Estimates, from a fitted model

For each compound: ML-estimated thermal conductivity [W/(m K)]; ML-estimated Debye θ [kelvins]; ML-estimated bulk modulus [GPa]
FeS6Ta2: 7.4 248 45.1
I3Y2: 0.94 159 23.0
K2TeW2O9: 1.18 256 43.3
As4BaTe2: 0.86 179 27.1
Al0.9Ga0.1As (F-43m): 22.6 380 74
H6I2N5S5: 1.77 190 11.5
CCs2Er2O2: 1.46 199 47.1
CaMg2P2: 6.7 470 58
As3Bi2Li3O12: 1.73 341 60
ErO14ScSi4YYb: 3.80 538 157
AlMn2Ru: 14.2 421 151
Sc3Pd3Sb4: 2.97 280 96
Se3Y2: 2.59 246 55
Ge2Na4O15Te3: 2.75 417 77
AgO2Sb: 1.34 208 41.8
VFeSn: 7.1 362 114